Values estimated by a neural network for known or invented materials (not first-principles results)

Sr2Zr5 (space group C2/c); ML-DFT (r2SCAN); ρλ product along the least favorable axis: 54 ×10⁻¹⁶ Ω m²